Predictions of a model fitted to DFT for real and hypothetical materials.

formula; space group; theory; result
HfNBr; R-3m; ML-r2SCAN+rVV10; first-order pressure coefficient of the electronic gap -27 meV/GPa
C4H5N5O2; P21/c; ML-r2SCAN+rVV10; m*_DOS,h 10.2 m₀